Estimates, from a fitted model

Columns: ML-estimated band-gap energy [electron volts]; ML-estimated total thermal conductivity [W/(m K)]; ML-estimated bulk modulus K [GPa]; ML-estimated highest zone-centre phonon frequency [cm⁻¹]; ML-estimated high-frequency dielectric constant
Cs4PbSe3 = 2.32 0.50 13 159 4.14
Fe3S3.6O0.4Br = 1.00 3.0 30 538 7.4
CoC2Se1.38S0.62N2 = 2.96 3.5 19 2267 4.65
CaZrO0.16S2.84 (Pnma, #62) = 2.19 1.5 78 436 7.4
LiGd(TaS3)2 = 0.92 1.8 69 428 9.7
Bi1.5Sb0.5Te2S = 0.28 0.77 41 198 25.5
K0.9Cs0.1ErTe2 = 2.35 1.6 30 156 6.0
CsAl0.8Ga0.2Cl4 = 6.65 0.59 10 491 2.42
SmTl2In2O7 = 2.26 2.8 150 613 4.99
K4NdCo3O7 = 1.82 2.0 70 642 3.66
Co0.2O4Tb0.8V = 2.35 3.7 120 903 4.14
Bi0.46Sb1.54Se2.7S0.3 = 0.99 0.60 34 251 16.4
TlCuZrTe3 = 0.31 0.79 31 202 13.9
MgSi2Se5O16 = 5.47 2.5 40 991 3.29
Sr4Si3Te9Cl2 = 1.69 0.62 29 458 6.2
Al2Tl2As2O7 = 3.53 1.6 39 909 3.61
Na0.3Ag0.7FeGe2O6 = 2.27 2.9 110 882 3.77
CaFe0.9Ga0.1SeO = 1.75 2.9 66 572 5.1
Ga0.89In1.11Se3 = 2.11 1.0 36 279 6.5
GePdO3 = 2.65 16 59 784 4.32
Ru0.4Ir0.6Se2 = 0.62 4.3 130 272 16.4
GaSiTe3 = 1.04 1.1 33 504 11.4
K2Gd2Sb1.84Pr0.16Se9 = 1.34 0.70 30 246 8.0
TlCr5Te8 = 0.18 1.2 44 245 14.7
V0.25Ti4.75O9 = 1.19 3.8 200 778 6.5
MnFe2Si2S6O (P-421m, #113) = 2.11 1.9 54 725 5.4
Tl3PbN5 = 1.16 2.5 39 994 9.1
Ag1.996Na0.004O2 = 1.15 3.6 80 533 16.7
NO4ZnCl3 = 4.02 1.4 13 1666 2.79
LaCrN3 = 0.90 7.5 170 844 12.0
Na2VS2(PS4) = 1.69 1.2 22 608 4.83
Cu0.2Ag0.8BS2 = 3.20 1.1 90 760 6.3